Estimated by a model fitted to DFT

* CuAu(101) coating on RuB₂(210): ML-predicted r2SCAN+rVV10 (remark: this method has passed no lab check, and failed one on pairs that react) work of separation 2.81 J/m²
* C2/m TaSb2(001) on Fm-3m ZrO2(111): ML-predicted r2SCAN+rVV10 (remark: this method failed a lab check: work of separation) work of separation 1.71 J/m²
* Fm-3m TaC(100) on Cmcm CsCuO(110): ML-predicted r2SCAN+rVV10 (remark: this method failed a lab check: work of separation) work of separation 0.47 J/m²
* BeO(0001)A/InNbO₄(010) interface: ML-predicted r2SCAN+rVV10 work of separation 1.88 J/m²
* Ba₃P₂O₈(0001)/NiPS₃(001) interface: ML-predicted r2SCAN+rVV10 work of separation 0.37 J/m²
* Pm-3m TbMg(100) on P6/mmm ThIr5(10-10): ML-predicted r2SCAN+rVV10 work of separation 4.14 J/m²
* AlNbO₄(110)/ScAuSn(110) interface: ML-predicted r2SCAN+rVV10 work of separation 1.3 J/m²
* TaRu(101)/SnSb₂Te₄(0001) interface: ML-predicted r2SCAN+rVV10 (remark: this method failed a lab check: work of separation) work of separation 1.51 J/m²
* PtSb(101̄0)/hexagonal NbN(101̄1) interface: ML-predicted r2SCAN+rVV10 work of separation 2.29 J/m²
* GaAs(111)B/Ag₃PSe₄(010) interface: ML-predicted r2SCAN+rVV10 work of separation 0.65 J/m²
* Pm-3n Mo3Ga(100) on I4/mcm Nb5Si3(100): ML-predicted r2SCAN+rVV10 work of separation 4.77 J/m²
* P4/nmm InBi(102) on Cmcm Pd3S(001): ML-predicted r2SCAN+rVV10 work of separation 2.01 J/m²
* Tl₂O(0001)/ZrMo₂O₈(111̄) interface: ML-predicted r2SCAN+rVV10 work of separation 0.37 J/m²
* Au(100)/hexagonal BN(0001) interface: ML-predicted r2SCAN+rVV10 (remark: this method failed a lab check: work of separation) work of separation 0.5 J/m²
* F-43m InAs(111)A on Pnma ThSe2(001): ML-predicted r2SCAN+rVV10 work of separation 0.91 J/m²
* Ca(111) on Al-ended LiAlO2(101) (γ-LiAlO2 structure): ML-predicted r2SCAN+rVV10 (remark: this method failed a lab check: a work of adhesion's change between two substrates) work of separation 2.21 J/m²
* Al(100)/CdBr₂(0001) [4H polytype] interface: ML-predicted r2SCAN+rVV10 (remark: this method failed a lab check: work of separation) work of separation 0.23 J/m²
* TaSb₂(001)/NiGe(011) interface: ML-predicted r2SCAN+rVV10 work of separation 2.66 J/m²
* R-3m Bi(01-12) on P42/mnm ZnF2(100): ML-predicted r2SCAN+rVV10 (remark: this method failed a lab check: work of separation) work of separation 0.3 J/m²
* TiSb₂(110)/MoB₂(101̄1) interface: ML-predicted r2SCAN+rVV10 work of separation 3.04 J/m²
* Al(001) coating on Bi₂O₃(010): ML-predicted r2SCAN+rVV10 (remark: this method failed a lab check: a work of adhesion's change between two substrates) work of separation 1.06 J/m²
* LaMg₃(110)/Nb₃Sn(110) interface: ML-predicted r2SCAN+rVV10 work of separation 2.85 J/m²
* Pnma Ni2Ge(001) on I4/mmm Sr4As2O(001): ML-predicted r2SCAN+rVV10 (remark: this method failed a lab check: work of separation) work of separation 1.78 J/m²
* PrMg(110)/PbS(100) interface: ML-predicted r2SCAN+rVV10 (remark: this method failed a lab check: work of separation) work of separation 1.54 J/m²